# A fitted model's guesses (not simulated directly)

ML-DFT (r2SCAN) predicts that the (100) surface of Ti3Ni [P42/n] has a work function φ of 3.69 eV.

ML-r2SCAN+D4 gives the potassium sodium silver fluoride KNa$_{4}$Ag$_{3}$F$_{12}$ [#204] an estimated E$_{gap}$ of 0.00 eV.

ML-DFT (r2SCAN) predicts that NiAg21Pt7O3 [P3m1] has a bulk modulus K of 141 GPa.

ML-DFT (r2SCAN) gives lead metaborate (PbB$_{2}$O$_{4}$) [#14] a m$_{h}$* of 2.03 m₀.